Neural-network predictions for known or invented materials

| Formula | Space group | Case | Method | Remark | E(0/+) - E_VBM [eV] |
|---|---|---|---|---|---|
| Hf2N2S | Immm | tungsten-on-hafnium substitution (W_Hf) | ML-r2SCAN with HSE06 band edges | further charges may be stable | 1.85 |
| dizinc stannate (Zn2SnO4) | Imma | cobalt-on-tin substitution (Co_Sn) | ML-r2SCAN with HSE06 band edges | further charges may be stable | 0.66 |